Properties predicted by machine learning for materials that may not exist (not simulated directly).

## CsNaH2 [C2/c]
ML-r²SCAN results
static dielectric constant: 7.9

## AlBeZnLiS<sub>4</sub> [I-4]
ML-r²SCAN results
static dielectric constant: 7.5

## cadmium chromium oxide Cd<sub>3</sub>CrO<sub>6</sub> [P-1]
ML-HSE06 results
static dielectric constant: 12.6

## Al<sub>6</sub>Tl<sub>4</sub>SiS<sub>13</sub> [I-4c2]
ML-HSEsol results
static dielectric constant: 17.8

## calcium magnesium mercury arsenide Ca<sub>4</sub>MgHgAs<sub>4</sub> [Pnn2]
ML-HSEsol results
static dielectric constant: 18.6

## B<sub>2</sub>AsP [P3m1]
ML-r²SCAN results
static dielectric constant: 9.2

## calcium beryllium oxide Ca<sub>4</sub>BeO<sub>5</sub> [I4/m]
ML-r²SCAN results
static dielectric constant: 21.0

## Cs2MoOCl5 [Cmcm]
ML-r²SCAN+U and HSE06 results
static dielectric constant: 5.88

## CoH<sub>2</sub>RhO<sub>4</sub> [P-6]
ML-r²SCAN results
static dielectric constant: 9.9

## BaZnAs2O7 [P-1]
ML-r²SCAN results
static dielectric constant: 10.1

## barium zinc selenide Ba<sub>2</sub>Zn<sub>3</sub>Se<sub>5</sub> [Cmcm]
ML-r²SCAN results
static dielectric constant: 16.1

## PbGe<sub>3</sub>Se<sub>4</sub> [R3m]
ML-r²SCAN and r²SCAN+rVV10 results
static dielectric constant: 43.1

## ZnSbBO<sub>5</sub> [C2/c]
ML-r²SCAN and HSE06 results
static dielectric constant: 11.6

## dysprosium bismuth sulfide Dy<sub>4</sub>Bi<sub>2</sub>S<sub>9</sub> [Pnma]
ML-r²SCAN results
static dielectric constant: 28.1

## BaRh<sub>2</sub>P<sub>4</sub>O<sub>14</sub> [P-1]
ML-r²SCAN+U results
static dielectric constant: 7.3

## NiBe<sub>12</sub>Hf<sub>2</sub>C<sub>4</sub>O<sub>11</sub> [Cmcm]
ML-r²SCAN results
static dielectric constant: 11.4

## Y<sub>3</sub>O<sub>4</sub>Cl [Cmcm]
ML-r²SCAN results
static dielectric constant: 11.9

## RhSr<sub>4</sub>AsO<sub>8</sub> [Cmmm]
ML-r²SCAN+U and HSE06 results
static dielectric constant: 16.7

## Ba4Se3Te [R-3m]
ML-r²SCAN and r²SCAN+rVV10 results
static dielectric constant: 11.6

## RbAsSe [Cm]
ML-r²SCAN and r²SCAN+rVV10 results
static dielectric constant: 7.2

## C<sub>26</sub>H<sub>22</sub>N<sub>4</sub>O<sub>2</sub> [P-1]
ML-r²SCAN results
static dielectric constant: 4.14

## CaHfWO6 [P-31c]
ML-r²SCAN results
static dielectric constant: 19.6

## rubidium yttrium selenide RbYSe<sub>2</sub> [R-3m]
ML-r²SCAN and r²SCAN+rVV10 results
static dielectric constant: 10.9

## magnesium tungsten oxide MgW<sub>3</sub>O<sub>8</sub> [C2/c]
ML-r²SCAN+U and HSE06 results
static dielectric constant: 19.4

## BiTeHI<sub>3</sub>Br [P-1]
ML-r²SCAN and r²SCAN+rVV10 results
static dielectric constant: 16.8

## thorium zirconium telluride ThZrTe<sub>6</sub> [Pm]
ML-r²SCAN and r²SCAN+rVV10 results
static dielectric constant: 16.2

## CaB<sub>2</sub>F<sub>8</sub> [P2<sub>1</sub>/c]
ML-r²SCAN results
static dielectric constant: 4.62

## nickel tungsten oxide NiWO<sub>4</sub> [P-1]
ML-r²SCAN results
static dielectric constant: 12.5

## C<sub>12</sub>H<sub>16</sub>ClN<sub>5</sub>O<sub>2</sub>S [P-1]
ML-r²SCAN results
static dielectric constant: 4.19

## InSCl [Pmmn]
ML-r²SCAN+rVV10 and HSE06 results
static dielectric constant: 9.4

## calcium hafnium molybdenum nitride Ca<sub>2</sub>Hf<sub>6</sub>Mo<sub>3</sub>N<sub>24</sub> [C222<sub>1</sub>]
ML-r²SCAN results
static dielectric constant: 18.2

## ScHfTaO6 [P42nm]
ML-r²SCAN results
static dielectric constant: 29.6